crystal, symmetry, theory, remark, result
NaTaO3/LaScO3 on BaHf0.25Ti0.75O3(001), -, an ML model of a dielectric-dependent hybrid with spin–orbit coupling, this method failed a lab check, hole barrier from the first layer into the second -0.01 eV
orthorhombic Mn2Sn3Sb4, #64, ML-r²SCAN+rVV10, -, predicted band gap 0.00 eV